Estimated by a model fitted to DFT

tetragonal ZrO2, diffusing Ni interstitials [+1] by ML-estimated r2SCAN → energy barrier for diffusion (excluding formation) 1.75 eV